Machine-learning estimates, not calculations

diamond-cubic C (space group Fd-3m), migration of the I_C–V_C pair, singly positive by surrogate HSE06 => migration barrier 10.49 eV
zinc blende AlAs (space group F-43m), Ni interstitial migration, doubly positive by estimated r2SCAN => migration barrier 0.67 eV
monoclinic ZrO2 (space group P2_1/c), migration of the I_O–V_O pair, triply positive by surrogate HSE06 => migration barrier 2.5 eV
wurtzite AlN (space group P6_3mc), Sc interstitial migration, singly positive by ML-estimated r2SCAN => migration barrier 1.88 eV
zircon-type ZrSiO4 (space group I4_1/amd), I interstitial migration, singly positive by ML-estimated r2SCAN => migration barrier 0.29 eV
diamond-cubic Ge (space group Fd-3m), Mn interstitial migration, net charge 0 by surrogate HSE06 => migration barrier 0.36 eV
InP (space group F-43m), Cl migration by the vacancy mechanism, zinc-blende, on P's site, paired with a vacancy of P, charge +3 by ML-r2SCAN => migration barrier 2.23 eV
α-quartz GeO2 (space group P3_121), H interstitial migration, singly negative by surrogate HSE06 => migration barrier 0.59 eV